Properties predicted by machine learning for materials that may not exist

amorphous SbSe (atomic ratio Sb:Se = 5:95) by an ML model of a learned potential => density ρ 4.21 g/cm3
amorphous Y–Ta–Si–O (20.7 at.% Y, 10.2 at.% Ta, 4.2 at.% Si and 64.9 at.% O) by an ML model of a learned potential => density ρ 5.75 g/cm3
amorphous SiAsSbSe (atomic ratio Si:As:Sb:Se = 12:10:10:68) by an ML model of a learned potential => density ρ 4.06 g/cm3
amorphous Si–Ta–Ti–O–N (15.8 at.% Si, 10.1 at.% Ta, 10.1 at.% Ti, 38.4 at.% O and 25.6 at.% N) by an ML model of a learned potential => density ρ 4.73 g/cm3
amorphous Sr–Si–Ti–O (23 at.% Sr, 14.3 at.% Si, 3.7 at.% Ti and 59 at.% O) by an ML model of a learned potential => density ρ 3.82 g/cm3
amorphous SbTeS (atomic ratio Sb:Te:S = 29:9:62) by an ML model of a learned potential => density ρ 4.02 g/cm3
amorphous GeAsSeS (atomic ratio Ge:As:Se:S = 16:9:49:26) by an ML model of a learned potential => density ρ 3.48 g/cm3
amorphous GaSiSbTeSe (atomic ratio Ga:Si:Sb:Te:Se = 5:8:24:11:52) by an ML model of a learned potential => density ρ 4.75 g/cm3
amorphous Sr–La–Si–Ti–O (16.5 at.% Sr, 14 at.% La, 8.2 at.% Si, 2.5 at.% Ti and 58.8 at.% O) by an ML model of a learned potential => density ρ 4.75 g/cm3
amorphous Sc–Al–O–N (22 at.% Sc, 20.3 at.% Al, 46.2 at.% O and 11.5 at.% N) by an ML model of a learned potential => density ρ 3.49 g/cm3
amorphous Si–Mg–O (25.7 at.% Si, 11.5 at.% Mg and 62.8 at.% O) by an ML model of a learned potential => density ρ 2.40 g/cm3
amorphous Si–La–Sr–Ti–O (16.2 at.% Si, 14.8 at.% La, 3.3 at.% Sr, 2.6 at.% Ti and 63.1 at.% O) by an ML model of a learned potential => density ρ 4.40 g/cm3